| Formula | Space group | System | Method | Remark | Result |
|---|---|---|---|---|---|
| Cu2O4PbSr | P-1 | - | ML-HSE06 | - | formation energy -1.30 eV per atom |
| As (0001) contact to 1L SnS2 | - | - | ML-r²SCAN+rVV10 | - | unrelaxed work of separation 0.30 J/m² |
| LaNa2O6Pu | P21/c | (10-1) face, from the bulk band edges | ML-HSE06 | - | ionization potential 6.69 eV |
| InxGa1−xAs (x = 0.5)/AlxGa1−xAs (x = 0.3125) heterojunction on a (001) GaP substrate | - | - | ML-HSE06 with spin–orbit coupling | this method failed a lab check | electron barrier from the first layer into the second 0.47 eV |